Estimated by a model fitted to DFT

When substitutional Pt on the Si sublattice next to interstitial Ni in diamond cubic Si (Fd-3m) is calculated with ML-estimated HSE06 (remark: shallow levels aren't counted), the thermodynamic +1/0 level above the valence band is 0.25 eV.
When the C_Ga-Nb_Ga complex in wurtzite GaN is calculated with ML-estimated HSE06, the binding energy of the +1 complex is 0.81 eV.
We ran estimated HSE06 on the 1NN complex of an interstitial Cu atom with one C atom in place of a host O atom in rutile GeO2 (P42/mnm) (remark: shallow levels aren't counted) and found that its transition level above valence band (+2/+1) is 1.47 eV.
We ran estimated r2SCAN on vanadium hopping between interstitial positions in bulk 2H-WSe$_2$ (1+ charge state) and found that its migration barrier is 1.22 eV.
When La substituting for Zr beside Ag in place of one Zr atom in monoclinic ZrO2 (P21/c) is calculated with ML-HSE06 (remark: shallow levels aren't counted), the transition level below conduction band (0/-1) is 4.28 eV.
We ran surrogate HSE06 on a Ni interstitial beside a N atom occupying an O site in hexagonal La2O3 (remark: shallow levels aren't counted) and found that its -1/-3 ionization level above the VBM is 5.18 eV.
When W migration by the interstitial mechanism in HfO2 (Pca21) (polar orthorhombic, charge 0) is calculated with ML-predicted r2SCAN, the rate-limiting migration barrier is 2.17 eV.
When a Cr interstitial paired with a H_i interstitial in theta-Al2O3 is calculated with surrogate HSE06 (remark: shallow levels aren't counted), the energy of the +4/+3 transition below the conduction band bottom is 6 eV.